Learned estimates of DFT results for possibly hypothetical materials:

We ran ML-DFT-r2SCAN on orthorhombic CuMnCrTe4 (space group Imma, orthorhombic) and found that its Debye temperature of the mean phonon frequency is 254 K. We ran ML-DFT-r2SCAN on the (10-10) surface of Ca3BN3 (space group P63/mmc) (from the bulk band edges) and found that its electron affinity is 1.30 eV. When monoclinic Y2Ni3O8 (space group C2/m, monoclinic) is calculated with ML-r2SCAN+U, the highest longitudinal phonon frequency at gamma is 698 cm-1. We ran ML-r2SCAN+U on tetragonal ScTiVO4 (space group P4_322, tetragonal) and found that its predicted least direct gap is 1.15 eV. We ran ML-GW (G0W0 from r2SCAN) on monoclinic arsenic pentoxide (As2O5) (space group C2/c, monoclinic) and found that its predicted least direct gap with spin-orbit coupling is 4.12 eV. We ran ML-r2SCAN+rVV10 shifted to the HSE06 gap on monoclinic C3H4I6S (space group P2_1/c, monoclinic) and found that its onset of direct absorption at 10 per μm is 2.68 eV. We ran ML-r2SCAN+rVV10 with HSE06 band edges on P4/nmm PbClF(001) on I4/mmm Bi2O2Te(103) and found that its conduction offset (film less substrate) is 0.89 eV. We ran ML-DFT-r2SCAN on monoclinic Ca8Ni2Ag (space group Cm, monoclinic) and found that its bulk over shear modulus is 2.46.